Task: estimate the ML-r²SCAN+rVV10 with HSE06 band edges result for the Li2Te(111) (Fm-3m)/Cu2O(110) (Pn-3m) interface.
Answer: electron barrier from Cu2O into Li2Te 0.73 eV

Task: estimate the ML-r²SCAN+rVV10 with HSE06 band edges result for the GeSe(100) (Pnma)/Si(110) (Fd-3m) interface.
Answer: electron barrier from Si into GeSe 0.11 eV

Task: estimate the ML-r²SCAN+rVV10 with HSE06 band edges result for the BiVO4(010) (C2/c)/GeAsSe(001) (Pnna) interface.
Answer: electron barrier from GeAsSe into BiVO4 -0.63 eV

Task: estimate the ML-r²SCAN+rVV10 with HSE06 band edges result for the AlF3(01-12) (R-3c)/ZnSnSb2(110) (I-42d) interface.
Answer: electron barrier from ZnSnSb2 into AlF3 2.68 eV

Q: What does ML-r²SCAN+rVV10 with HSE06 band edges give for the KF(100) (Fm-3m)/ZnSb2O6(101) (P4_2/mnm) interface?
A: The electron barrier from ZnSb2O6 into KF is 4.25 eV.

Q: What does ML-r²SCAN+rVV10 with HSE06 band edges give for the Cu2CdSiTe4(001) (I-42m)/PbTiO3(100) (P4mm) interface?
A: The electron barrier from PbTiO3 into Cu2CdSiTe4 is -0.25 eV.

Q: What does ML-r²SCAN+rVV10 with HSE06 band edges give for the TiO2(112) (I4_1/amd)/BaSnO3(110) (Pm-3m) interface?
A: The electron barrier from BaSnO3 into TiO2 is 1.04 eV.

Q: What does ML-r²SCAN+rVV10 with HSE06 band edges give for the BaNiO3(10-10) (P6_3/mmc)/La2O3(0001) (P-3m1) interface?
A: The electron barrier from La2O3 into BaNiO3 is -2.73 eV.